# Approximate values from a learned model (not simulated directly)

1. Li2RhF6 (P42/mnm): ML-HSE06 hybrid DFT predicted energy gap 2.24 eV
2. TiRh2Ni (Pmmn), (121) surface: ML-r2SCAN meta-GGA specific surface energy 2.34 J/m²